Predictions of a model fitted to DFT (not simulated directly):

Q: What does ML-r²SCAN+U give for nickel palladium fluoride (Ni₂PdF₈) (space group C2/m) (remark: without LO-TO splitting)?
A: The highest-frequency Γ mode without LO–TO splitting is 615 cm^-1.

Task: estimate the ML-r2SCAN result for cadmium bismuth fluoride (Cd₂BiF₈) (space group Imm2) (remark: without LO-TO splitting).
Answer: highest-frequency Γ mode without LO–TO splitting 475 cm^-1

Q: What does ML-r²SCAN+rVV10 give for Li₃YI₆ (lithium yttrium iodide) (space group C2) (remark: without LO-TO splitting)?
A: The highest-frequency Γ mode without LO–TO splitting is 248 cm^-1.

Q: What does ML-r2SCAN give for Sr3Zr2TiO9 (space group P-3m1) (remark: without LO-TO splitting)?
A: The highest-frequency Γ mode without LO–TO splitting is 840 cm^-1.

Task: estimate the ML-HSE06 result for beryllium zinc cobalt oxide (Be₃Zn₃Co₇O₁₆) (space group Pmc2₁) (remark: without LO-TO splitting).
Answer: highest-frequency Γ mode without LO–TO splitting 868 cm^-1

Q: What does ML-r²SCAN+rVV10 give for strontium barium tin telluride (SrBaSn₂Te₄) (space group P2/m) (remark: without LO-TO splitting)?
A: The highest-frequency Γ mode without LO–TO splitting is 139 cm^-1.

Q: What does ML-r2SCAN give for calcium yttrium zirconium arsenide (Ca₃YZr₂As₆) (space group C2/m) (remark: without LO-TO splitting)?
A: The highest-frequency Γ mode without LO–TO splitting is 245 cm^-1.

Q: What does ML-r²SCAN+rVV10 give for K₂PuO₂Cl₄ (space group C2/m) (remark: without LO-TO splitting)?
A: The highest-frequency Γ mode without LO–TO splitting is 1001 cm^-1.

Task: estimate the ML-r2SCAN result for strontium palladium fluoride (Sr₂PdF₆) (space group Cmce) (remark: without LO-TO splitting).
Answer: highest-frequency Γ mode without LO–TO splitting 518 cm^-1

Q: What does ML-r²SCAN+rVV10 give for BaSeS₂ (space group P-42₁m) (remark: without LO-TO splitting)?
A: The highest-frequency Γ mode without LO–TO splitting is 388 cm^-1.

Q: What does ML-r2SCAN give for Na₂HoWO₄(AsO₄) (space group Ibca) (remark: without LO-TO splitting)?
A: The highest-frequency Γ mode without LO–TO splitting is 989 cm^-1.

Task: estimate the ML-r²SCAN+rVV10 result for barium tin telluride (BaSnTe₂) (space group P2₁/c) (remark: without LO-TO splitting).
Answer: highest-frequency Γ mode without LO–TO splitting 148 cm^-1

Task: estimate the ML-r2SCAN result for barium lanthanum silver sulfide (BaLaAgS₃) (space group Pnma) (remark: without LO-TO splitting).
Answer: highest-frequency Γ mode without LO–TO splitting 278 cm^-1

Q: What does ML-r2SCAN give for Ra6Bi2O11 (space group Pma2) (remark: without LO-TO splitting)?
A: The highest-frequency Γ mode without LO–TO splitting is 611 cm^-1.

Task: estimate the ML-r2SCAN result for zirconium platinum nitride (Zr₄Pt₂N) (space group Fd-3m) (remark: without LO-TO splitting).
Answer: highest-frequency Γ mode without LO–TO splitting 469 cm^-1

Q: What does ML-r2SCAN give for strontium phosphide (Sr₅P₈) (space group C2/m) (remark: without LO-TO splitting)?
A: The highest-frequency Γ mode without LO–TO splitting is 457 cm^-1.

Q: What does ML-r2SCAN give for BeSiAs₂ (space group Pmc2₁) (remark: without LO-TO splitting)?
A: The highest-frequency Γ mode without LO–TO splitting is 564 cm^-1.

Q: What does ML-r2SCAN give for radium indium oxide (Ra₂In₂O₅) (space group Pmm2) (remark: without LO-TO splitting)?
A: The highest-frequency Γ mode without LO–TO splitting is 635 cm^-1.

Task: estimate the ML-r²SCAN+rVV10 result for ZnGe4Te5 (space group R-3m) (remark: without LO-TO splitting).
Answer: highest-frequency Γ mode without LO–TO splitting 180 cm^-1

Q: What does ML-r2SCAN give for Sr₇Ti(BO₃)₆ (space group R-3) (remark: without LO-TO splitting)?
A: The highest-frequency Γ mode without LO–TO splitting is 1338 cm^-1.

Q: What does ML-r²SCAN+U give for zinc cobalt fluoride (ZnCoF₄) (space group P2₁) (remark: without LO-TO splitting)?
A: The highest-frequency Γ mode without LO–TO splitting is 509 cm^-1.

Task: estimate the ML-r2SCAN result for Ge₇Ru₂₅ (space group P1) (remark: without LO-TO splitting).
Answer: highest-frequency Γ mode without LO–TO splitting 279 cm^-1

Q: What does ML-r²SCANh give for CuTa3O8 (space group P21/c) (remark: without LO-TO splitting)?
A: The highest-frequency Γ mode without LO–TO splitting is 913 cm^-1.

Task: estimate the ML-r²SCANh result for KNbTeO6 (space group P1) (remark: without LO-TO splitting).
Answer: highest-frequency Γ mode without LO–TO splitting 884 cm^-1